## Ag2CdHfF8 in I-4, #82
ML-DFT (r2SCAN) results
electron effective mass: 0.53 m_e

## NaPO3 in R-3c, #167
ML-DFT (r2SCAN) results
incompressibility: 51.6 GPa

## Ni3B on Si(110), with segregated F
ML-r2SCAN with HSE06 band edges results
remark: this method failed a lab check
Schottky barrier Φn: 0.54 eV

## La3AuSiSe7 in P6_3, #173, interstitial gold (Au(i)) diffusion, ion charge: 1, path: the easiest
ML-HSE06 on a learned potential's paths results
diffusion energy barrier: 0.23 eV